Estimated by a model fitted to DFT

| compound | method | remark | work of separation [J m-2] |
|---|---|---|---|
| rhombohedral NaHoS<sub>2</sub>(10-14)/cubic LaAlO<sub>3</sub>(110) | ML-predicted r2SCAN+rVV10 | - | 0.9 |
| tetragonal LaOCl(001)/tetragonal Cu<sub>2</sub>S(101) | ML-predicted r2SCAN+rVV10 | - | 0.3 |
| hexagonal Ti(10-11)/orthorhombic SrCaSn(100) | ML-predicted r2SCAN+rVV10 | this method failed a lab check: work of separation | 1.5 |
| hexagonal Hf(0001)/cubic AlSb(111)B | ML-predicted r2SCAN+rVV10 | this method failed a lab check: work of separation | 2.9 |